Task: estimate the ML-r²SCAN result for a-HfO₂ with a Ru₃La metal gate, with 4.5 O/nm² at the interface (remark: a learned potential made the glass).
Answer: work of adhesion Wad for rigid separation 3.0 J m⁻²